## Nb4NiC2As (P-6m2)
ML-r²SCAN results
resistivity–mean free path product along the best axis: 19.3 ×10⁻¹⁶ Ω m²

## La2ZnSe (Cmcm)
ML-r2SCAN+rVV10 results
elastic anisotropy index Aᵁ: 1.81

## Ca4Cu3Mg (Cm)
ML-r²SCAN results
Young's modulus: 39.0 GPa

## HfNaO2 (C2/m)
ML-r2SCAN+U shifted to the HSE06 gap results
refractive index at 589 nm: 2.60